Compound  Space group  Theory  Transverse sound speed [km/s]
CuAu2GeTe4  I-4  ML-r²SCAN+rVV10  1.4
Hf2Fe9Cu2  Pmm2  ML-r2SCAN meta-GGA  2.6
Ti19O30  P1  ML-r²SCAN+U  4.1
Mn2Ni3Cu2  I41md  ML-r2SCAN meta-GGA  2.9
Ag2Cu(NO3)4  P-1  ML-r2SCAN meta-GGA  1.4
Y2Ni2Au  P4/mbm  ML-r2SCAN meta-GGA  1.9
NiPb  P6/mmm  ML-r2SCAN meta-GGA  1.9
Ba3Nb2Ti8  R-3m  ML-r2SCAN meta-GGA  1.9
Sr2CdRh4Sn3  P-4m2  ML-r2SCAN meta-GGA  1.9
La2Bi2O5  P4/mmm  ML-r2SCAN meta-GGA  1.7
YWO4  C2  ML-r²SCAN+U  3.2
Ca8CrW3N3O22  P-1  ML-r²SCAN+U  3.7
As4H3C6N2  P1  ML-r²SCAN+rVV10  1.8
Y4ScCr3C6  P2/m  ML-r2SCAN meta-GGA  3.7
NiPd2Cu6  C2/m  ML-r2SCAN meta-GGA  2.3
La5In  P4/mmm  ML-r2SCAN meta-GGA  1.7